Estimates from a network trained on simulations for real and hypothetical materials (not simulated directly):

ML-r2SCAN with HSE06 band edges run on ScSe/c-BN(110) Schottky contact (remark: this method failed a lab check) finished: n-type Schottky barrier = 2.6 eV
ML-r2SCAN with HSE06 band edges run on Ni2B/AlGaN2(000-1) Schottky contact (remark: this method failed a lab check) finished: n-type Schottky barrier = 1.7 eV
ML-r2SCAN with HSE06 band edges run on Ga/4H-SiC(000-1) Schottky contact (remark: this method failed a lab check) finished: n-type Schottky barrier = 2.4 eV
ML-r2SCAN with HSE06 band edges run on Hf5Sn3/F-terminated diamond(111) Schottky contact (remark: this method failed a lab check) finished: n-type Schottky barrier = 0.4 eV
ML-r2SCAN with HSE06 band edges run on LaZn/BP(110) Schottky contact (remark: this method failed a lab check) finished: n-type Schottky barrier = 1.4 eV
ML-r2SCAN with HSE06 band edges run on VNi3/SiGe(001) Schottky contact (remark: this method failed a lab check) finished: n-type Schottky barrier = 0.7 eV
ML-r2SCAN with HSE06 band edges run on TiIr3 on N-terminated diamond(110) (remark: this method failed a lab check) finished: n-type Schottky barrier = 2.8 eV
ML-r2SCAN with HSE06 band edges run on Mo2B/Si(110) Schottky contact, with Ga segregated at the interface (remark: this method failed a lab check) finished: n-type Schottky barrier = 0.5 eV
ML-r2SCAN with HSE06 band edges run on Ta2Ni/O-terminated diamond(001) Schottky contact (remark: this method failed a lab check) finished: n-type Schottky barrier = 3.0 eV
ML-r2SCAN with HSE06 band edges run on YRh on 3C-SiC(001) (remark: this method failed a lab check) finished: n-type Schottky barrier = 0.5 eV
ML-r2SCAN with HSE06 band edges run on ScSi2/InGaP2(001) Schottky contact (remark: this method failed a lab check) finished: n-type Schottky barrier = 0.7 eV
ML-r2SCAN with HSE06 band edges run on ScB2 on 4H-SiC(0001) (remark: this method failed a lab check) finished: n-type Schottky barrier = 1.3 eV